Predictions of a model fitted to DFT for possibly hypothetical materials.

At the ML-r²SCAN level, a (0001) slab of Y2NBr2 (P-3m1, trigonal) shows a vacuum work function of 4.00 eV.
At the ML-r²SCAN level, La3ZrN4 (P-6m2, hexagonal) shows an estimated band gap of 0.00 eV.